# Output of a DFT surrogate for real and hypothetical materials (not first-principles results)

Formula  Symmetry  System  Method  Remark  Result
In2K3O4  C2/m  (31-2) surface plane  ML-DFT (r2SCAN)  -  surface energy per unit area 0.42 J/m²
GeMgNi2  P63/mmc  (10-10) surface plane  ML-DFT (r2SCAN)  -  surface energy per unit area 1.54 J/m²
AtCl3Mn2  P-3m1  -  ML-r²SCAN+U+rVV10  -  electron effective mass m* 1.93 m_0
CdB4P5O17F5  Pc  (001) surface, from the bulk band edges  ML-DFT (r2SCAN)  -  ionization energy 9.21 eV
Pb (111) deposited on sinoite-type Si2N2O (010)  -  -  ML-r²SCAN+rVV10 with HSE06 band edges  -  Schottky barrier Φ_n 4.26 eV
ordered Cd0.2Mg0.8Te0.8S0.2  P21  (20-1) surface plane  ML-r²SCAN+rVV10  -  surface energy per unit area 0.45 J/m²
As4Ga2Si3Sr4Te4  P21/m  Si vacancy, growth conditions most conducive to defect formation  ML-r²SCAN+rVV10 with HSE06 band edges  further charges may be stable  defect formation energy E^f for a mid-gap Fermi level 1.25 eV
SrHf0.5Ge0.5O3/LaAl0.5In0.5O3 heterojunction on SrTiO3(001)  -  -  an ML model of a dielectric-dependent hybrid + SOC  this method failed a lab check  valence-band offset (SrHf0.5Ge0.5O3 minus LaAl0.5In0.5O3) -0.38 eV